Predictions of a model fitted to DFT for materials that may not exist (not calculations)

crystal & space group & theory & reflectance at the dip [%] \\
\hline
HfSc3Al12V2 & C222 & ML-DFT-r2SCAN & 51.3 \\
Sr2ScPt3Ge4 & P-4m2 & ML-DFT-r2SCAN & 41.9 \\
YNiSiBi & P-1 & ML-DFT-r2SCAN & 45.8 \\
Ag₄CuInTh₂ & Fm3̄m, #225 & ML-DFT-r2SCAN & 41.5 \\